Machine-learning estimates, not calculations

[ML-predicted HSE06] m-HfO2, first-neighbour pair formed by a single N interstitial and N on the O sublattice (remark: shallow levels aren't counted): transition level above valence band (0/-2) = 3.35 eV
[estimated HSE06] zinc-blende SiGe, one H atom in an interstitial position adjacent to Sr occupying one Si site, an ordered alloy (remark: shallow levels aren't counted): 0/-1 thermodynamic level (from VBM) = 0.49 eV